Machine-learning estimates for materials that may not exist (not simulated directly):

Within ML-r2SCAN+rVV10, BaSe (100)/CuInS<sub>2</sub> (101) (remark: this method failed a lab check) is found to have a separation work of 0.53 J/m2. Within ML-r2SCAN+U, Rh<sub>2</sub>MgGe<sub>2</sub>O<sub>8</sub> in Imm2 is found to have a formation energy per atom of -1.69 eV per atom.